Q: What does ML-HSE06 give for Mn2Ti2O7 (#12)?
A: The predicted VBM–CBM gap is 2.3 eV.

Task: estimate the ML-r²SCAN+rVV10 result for KAuCl4 (P21/c).
Answer: hole effective mass mh* 4 m_e